ML estimates for known or invented materials

ML-r2SCAN gives a neutral vacant rhodium site (Va_Rh) in Rh5Zr3 (Pbam, #55) (Rh-rich) an energy of formation of 1.76 eV.
ML-r2SCAN predicts that CaGa2SiO6 (C2/c, #15) has an effective mass of holes of 3.5 m_e.
ML-r2SCAN+rVV10 gives Pm-3m scandium fluoride (110) deposited on Pm-3m YZn(110) (remark: this method failed a lab check) an ideal work of separation of 1.64 J m⁻².
ML-r2SCAN predicts that La4Ag3Ga (P4/mmm, #123) has an estimated E_gap of 0.00 eV.
ML-PBE0 predicts that Sr3Ca2Be4O9 (P2/m) has a static k value of 12.2.
ML-HSE06 predicts that Sb2S3 (P21/m) has an estimated E_gap of 1.13 eV.
ML-HSE06 gives bromine substituting for sulfur (Br_S) in cuprous thiocyanate (P6_3mc, #186) (remark: further charges may be stable) an acceptor ionization energy (0/−) of 1.12 eV.
ML-r2SCAN predicts that Zn12Cu8Ge5Au15 (Pm, #6) has a Drude plasma energy ħΩ_p of 5.08 eV.
ML-r2SCAN gives Ti5Pt2B8 (P-3m1, #164) a formation enthalpy of -1.00 eV per atom.
ML-r2SCAN+rVV10 predicts that Rb4Co2Ni3PdS8 (R3, #146) has a shear modulus of 16.5 GPa.
ML-PBEsol gives the Ta4C5 (130) surface (I4/m, #87) an E_surf of 1.73 J m⁻².
ML-r2SCAN+rVV10 with HSE06 band edges gives P42/mnm GeO2(101) on I-42d AgInS2(110) a VBO (GeO2 − AgInS2) of -2.05 eV.
ML-r2SCAN+rVV10 with HSE06 band edges gives monolayer platinum disulfide in contact with antimony(0001) (remark: this method failed a lab check) a Schottky barrier to the conduction band of 0.45 eV.
ML-HSE06 with spin–orbit coupling gives the junction between gallium arsenide and InAlP (In fraction 0.375) (substrate: Ge(110)) (remark: this method failed a lab check) a CBO (In0.375Al0.625P − GaAs) of 0.08 eV.
ML-r2SCAN predicts that the Sc2Mg2Hf (01-15) surface (R-3m, #166) has a r²SCAN ΔE_ads(S) of -3.73 eV.
ML-r2SCAN+rVV10 with HSE06 band edges gives monolayer WSSe (Se side down) on Au(111) (remark: this method failed a lab check) a Schottky barrier to the conduction band of 1.15 eV.
ML-r2SCAN gives the Ga3C2N4 (20-3) surface (C2/m, #12) an E_vac − E_F of 4.74 eV.
ML-r2SCAN+rVV10 predicts that monolayer gallium selenide in contact with tantalum(110) has a W_ad (unrelaxed) of 4.20 J m⁻².
ML-r2SCAN gives the Sc6RuGa2 (10-10) surface (P-62m, #189) an E_vac − E_F of 3.41 eV.
ML-r2SCAN+rVV10 predicts that PdC10N2H10Cl4 (C2/m, #12) has an effective mass of holes of 7.5 m_e.
ML-r2SCAN+rVV10 gives Fm-3m titanium nitride (100) deposited on Fm-3m lithium hydride (100), fit 2 (remark: this method failed a lab check) an ideal work of separation of 0.66 J m⁻².
ML-r2SCAN+rVV10 gives InNaAl2BiSb7 (Pmn2_1, #31) an estimated E_gap of 0.54 eV.
ML-RPBE gives the VSnSb (111) surface (Fddd, #70) a CH3 adsorption energy (RPBE) of 0.58 eV.
ML-r2SCAN gives titanium phosphide in contact with c-BN(001) an interfacial energy γ of 3.53 J m⁻².
ML-r2SCAN+rVV10 predicts that P2/c InNbO4(110) on Imm2 Cu2GeTe3(010) (remark: this method failed a lab check) has an ideal work of separation of 0.45 J m⁻².
ML-r2SCAN+rVV10 gives amorphous P83Zr8N6Cu3 oxide (remark: a learned potential made the glass) a mass density ρ_m of 2.82 g/cm3.
ML-r2SCAN gives SrCaH4 (Pnma, #62) a K_0 of 40.5 GPa.
ML-r2SCAN+rVV10, without spin-orbit coupling, averaged at 300 K, over all directions gives KNaPaCl6 (P-31c, #163) an average hole effective mass of 48 m_e.
ML-r2SCAN+rVV10 with HSE06 band edges predicts that phosphorus substituting for sulfur (P_S) in SiSeS (Cmmm, #65) (in the growth regime where the defect forms most readily) (remark: further charges may be stable) has an E_form (E_F at midgap) of 1.08 eV.
ML-DD-RSH-CAM predicts that interstitial potassium (K_i) in K14Sr2O9 (P-3, #147) (remark: further charges may be stable) has a (+/0) thermodynamic transition level above the valence band edge of 4.78 eV.
ML-r2SCAN gives the Ba2Zn6Ga3 (10-10) surface (P-62m, #189) an E_vac − E_F of 2.61 eV.
ML-r2SCAN+rVV10 predicts that a-Si20.3Ge7.3Ti5.7O66.7 (remark: a learned potential made the glass) has a Young modulus of 58 GPa.